Estimates from a network trained on simulations for real and hypothetical materials.

- V3In/amorphous SiO2 gate stack: ML-r2SCAN meta-GGA (remark: a learned potential made the glass) unrelaxed work of adhesion 0.46 J/m²
- PtZn/amorphous SiO2 gate stack: ML-r2SCAN meta-GGA (remark: a learned potential made the glass) unrelaxed work of adhesion 0.39 J/m²
- crystalline Mo3Mg/amorphous ZrO2 gate stack: ML-r2SCAN meta-GGA (remark: a learned potential made the glass) unrelaxed work of adhesion 2.74 J/m²
- LaY/amorphous SiO2 gate stack: ML-r2SCAN meta-GGA (remark: a learned potential made the glass) unrelaxed work of adhesion 3.21 J/m²